These calculated values have been blurred a little, so none is exact

Ga2O3, K interstitial, q = +1, β-phase
functional: approximate r2SCAN
activation energy for migration (along [0 1 0]): 0.4 eV

crystalline InGaZnO4, with Ga and Zn ordered in rows, N on O's site next to N on O's site
functional: approximate HSE06
remark: N_O–N_O(+4) can rearrange into a lower defect; N_O–N_O(+4) may not be converged; N_O–N_O(+3) may not be converged
+4/+3 thermodynamic level (from VBM): 1.39 eV